Surrogate-model predictions for possibly hypothetical materials (not simulated directly):

[ML-r2SCAN meta-GGA] SnScV4 [F-43m]: unscreened plasma energy of the conduction electrons = 2.2 eV
[ML-r2SCAN meta-GGA] Al3Sb2La2 [C2/m]: unscreened plasma energy of the conduction electrons = 3.3 eV
[ML-r2SCAN meta-GGA] hexagonal AlNi3 [P63mc]: unscreened plasma energy of the conduction electrons = 3.5 eV
[ML-r2SCAN meta-GGA] Zr3Zn5Cu2Si6Pd [P3]: unscreened plasma energy of the conduction electrons = 3.3 eV
[ML-r2SCAN meta-GGA] tetragonal Co8As [I4/mmm]: unscreened plasma energy of the conduction electrons = 4.9 eV
[ML-r2SCAN meta-GGA] orthorhombic LaCaGa4 [Imm2]: unscreened plasma energy of the conduction electrons = 3.2 eV
[ML-r2SCAN meta-GGA] CaYPdAu [Amm2]: unscreened plasma energy of the conduction electrons = 4.2 eV
[ML-r2SCAN+rVV10] hexagonal Gd8Hf2Sb2As7 [P6322]: unscreened plasma energy of the conduction electrons = 2.3 eV